Approximate values: calculated results with some random noise added.

Question: For a Σ3(111) grain boundary in W with B in hole 1, what is the E_seg per defect in approximate r²SCAN (Ansatz, on a learned potential's structure, coarse mesh)? Answer: about -2.8 eV.
System: the Ru (11-23) GB (model 2) with two vacancies (one at the open lattice site, one at the tight lattice site); functional: approximate r²SCAN (Ansatz, on a learned potential's structure, mesh ang: 32); E_seg per defect: -1.32 eV.
Approximate r²SCAN puts the E_seg per defect for a (10-12) grain boundary in Ru with S in hole 2, in a 2-fold cell at -1.69 eV.
The entry for a Σ9(114) grain boundary in Mo, second form, with S in hole 2 records the approximate r²SCAN (Ansatz, relaxing) E_seg per defect as about -2.88 eV.
System: a Σ5(210) copper grain boundary with oxygen segregated to interstitial site 2 in a 2-fold supercell; functional: approximate HSE06 (Ansatz, on a learned potential's structure, coarse mesh); E_seg per defect: about -1.13 eV.
The E_seg per defect that approximate r²SCAN assigns to the O-decorated Σ3(111) boundary in Mo (interstitial position 2, 2× supercell) is about -2.97 eV.
The E_seg per defect that approximate LDA (VASP, on a learned potential's structure, mesh ang: 40) assigns to a (20-23) grain boundary in Ru with O in hole 1 and O in hole 3 and O for its roomy atom is -1.68 eV.
The approximate LDA (Quantum ESPRESSO, on a learned potential's structure, mesh ang: 31) result for the E_seg per defect of a Σ3(112) grain boundary in Mo with S in hole 1 is about -1.0 eV.
